Machine-learning estimates, not calculations

I4/mmm MoSi2(101) on Fm-3m SrF2(110) by ML-r²SCAN+rVV10 (remark: this method failed a lab check: work of separation) -> interface separation energy 0.65 J/m²
La(111) on V2C(111) (ζ-Fe2N structure) by ML-r²SCAN+rVV10 (remark: this method has passed no lab check, and failed one on pairs that react) -> work of interfacial separation per unit area 2.9 J/m²
Fd-3m LiGa(110) on Fm-3m PbSe(110) by ML-r²SCAN+rVV10 (remark: this method failed a lab check: work of separation) -> interface separation energy 1.04 J/m²
cubic BP (111)A/hexagonal CuScO2 (10-10) by ML-r²SCAN+rVV10 -> interface separation energy 1.79 J/m²